Neural-network predictions for materials that may not exist (not simulated directly):

[ML-r²SCAN] Dy3SbC (Pm-3m): Poisson ratio (ν) = 0.226
[ML-r²SCAN] EuHgSn (P63mc): Poisson ratio (ν) = 0.244
[ML-r²SCAN] LuCo (I4/m): Poisson ratio (ν) = 0.312
[ML-r²SCAN] Ca2Cu3RuGa4 (P-4m2): Poisson ratio (ν) = 0.316
[ML-r²SCAN] Y2Ga3Ge2 (C2/m): Poisson ratio (ν) = 0.238
[ML-r²SCAN] NbPt8Ga2 (C2/m): Poisson ratio (ν) = 0.374
[ML-r²SCAN] Mo15Rh (Pm-3m): Poisson ratio (ν) = 0.306
[ML-r²SCAN] CrCoRh (Cmcm): Poisson ratio (ν) = 0.263
[ML-r2SCAN+rVV10] C10H12Cl2CuO6 (C2/c): Poisson ratio (ν) = 0.303
[ML-r²SCAN] Si5Sn3 (Cmmm): Poisson ratio (ν) = 0.266
[ML-r²SCAN] BaCu7O12 (Im-3): Poisson ratio (ν) = 0.315
[ML-r²SCAN] Sr5Ca5Ag8O2 (C2/m): Poisson ratio (ν) = 0.311